{"formula": "Rh(001) on SrHfO3(001) (orthorhombic perovskite structure)", "xc": "ML-r²SCAN+rVV10", "remark": "this method failed a lab check", "ideal work of separation [J m⁻²]": 1.80}
{"formula": "β-(AlxGa1−x)2O3 (x = 0.75)/β-AlxIn1−xGaO3 (x = 0.5) heterojunction, pseudomorphic on β-Al1.5Ga0.5O3(001)", "xc": "an ML model of a dielectric-dependent hybrid+SOC", "remark": "this method failed a lab check", "conduction band offset (β-Al0.5In0.5GaO3 relative to β-Al1.5Ga0.5O3) [eV]": -1.56}
{"formula": "film of Y2In on CdTe(001)", "xc": "ML-DFT-r2SCAN", "interfacial energy [J m⁻²]": -1.14}
{"formula": "tetragonal LaOF(100)/tetragonal BaTiO3(210)", "xc": "ML-r²SCAN+rVV10 with HSE06 band edges", "valence band offset (LaOF relative to BaTiO3) [eV]": -0.60}
{"formula": "monolayer α-In2Se3 (octahedral In down) on Td-WTe2", "xc": "ML-r²SCAN+rVV10", "work per unit area to rigidly separate the interface [J m⁻²]": 0.27}
{"formula": "Hf2SnO6(100) slab", "sg": "Pbcn", "xc": "ML-DFT-r2SCAN", "surface energy γ [J m⁻²]": 1.57}
{"formula": "AgHgSBr", "sg": "Pmma", "case": "(100) surface, from the bulk band edges", "xc": "ML-r²SCAN+rVV10", "valence band maximum below the vacuum level [eV]": 6.09}
{"formula": "RbNa2Cu3As2", "sg": "R-3m", "xc": "ML-DFT-r2SCAN", "predicted band gap E_g [eV]": 0.76}